WTc on amorphous Al2O3 was studied in ML-r2SCAN (remark: a learned potential made the glass), where its work per unit area to separate the interface without relaxation equals 2.3 J m-2.
The (110) surface of HfPd in Pm-3m was studied in ML-r2SCAN+rVV10, where its work function φ equals 4.0 eV.
the interface between ScB₂ and Ga₂AsSb(001) was studied in ML-r2SCAN with HSE06 band edges (remark: this method failed a lab check), where its n-type Schottky barrier equals 0.0 eV.
Within ML-r2SCAN, Al4 Ba3 F24 Sr3 in Pnnm (remark: without LO-TO splitting) is found to have a maximum zone-center phonon frequency (no LO-TO splitting) of 689 cm⁻¹.
C1 Cl3 Ga1 Se3 Ti3 in P3̄m1 was studied in ML-r2SCAN+D4, where its G-modulus equals 20 GPa.
Within ML-r2SCAN, Ir and Fe on each other's sites in Ag4 Al2 Fe3 Ir3 Ta6 in Cmmm (charge: 0) is found to have an antisite pair formation energy (nearby sites) of -0.1 eV.
As₄₆Se₃₁Te₁₂Si₁₁ glass was studied in ML-HSE06 (remark: a learned potential made the glass), where its predicted electronic gap not counting tail states equals 1.9 eV.
Dy1 Ge1 Ir2 La1 P1 in P1 was studied in ML-r2SCAN, where its G-modulus equals 54 GPa.